A fitted model's guesses for possibly hypothetical materials:

ML-r²SCAN gives KBe2(BO3)F2 (space group R-3c) a static εr of 4.78.